ML estimates for known or invented materials

[ML-r2SCAN meta-GGA] Pr2Mn2O3S2 (space group I4/mmm): vibrational Helmholtz free energy at 50 K = 43.6 meV per atom
[ML-r2SCAN meta-GGA] rhombohedral BaPbF₆ (space group R-3): vibrational Helmholtz free energy at 50 K = 41.6 meV per atom